Estimates, from a fitted model

Columns: ML-estimated Debye temperature [kelvins]; ML-estimated rigidity modulus [GPa]; ML-estimated total thermal conductivity [W/(m K)]; ML-estimated heat of formation [eV atom⁻¹]; ML-estimated modulus of compression [GPa]
Hf5Ge2Al 292, 75, 7.7, -0.66, 132
Sr8C4Cl9N7 243, 15, 2.19, -1.8, 42.1
B2Os3Y 364, 120, 14.3, -0.35, 267
Mo5P1.8B1.2 488, 130, 17.8, -0.47, 277
SrCu2BaS2F2 315, 34, 1.34, -2.3, 68
Lu2CoSi8 453, 78, 14.3, -0.44, 114
AlNi2W 301, 70, 17.5, -0.27, 209
NdMn2Ni2 235, 31, 12.6, -0.24, 82
Mn2.15Ir5B1.97Si0.03 294, 110, 10.8, -0.35, 263
Mn2Sb0.7Sn0.3 249, 31, 3.64, -0.10, 60
RbAs(SO4)2 279, 15, 1.76, -1.6, 21.8
LuAg6Rh6 280, 57, 35.1, -0.01, 158
K2Cr3Au3 174, 19, 5.9, -0.05, 43.6
ZrNiP2 486, 90, 17.5, -1.0, 158
BPt6 222, 62, 30.9, -0.08, 265
As4Zn 274, 32, 2.70, -0.13, 54
cubic SnSi2 [Fm-3m, cubic] 349, 39, 43.7, 0.12, 75
Ce3Mn2Ga6 272, 45, 3.06, -0.57, 81
VAlPt 337, 69, 10.8, -0.69, 170
Nd4Ti0.1Ru1.9Sn0.965Ge4 264, 47, 2.25, -0.8, 89
Ge3P2Pd 356, 47, 7.7, -0.24, 102
LaFeIO0.98F0.02 195, 23, 2.43, -2.1, 44.4
TiSiH 678, 90, 19.3, -0.53, 134
Cs3ScGe18 245, 26, 6.5, -0.17, 47.3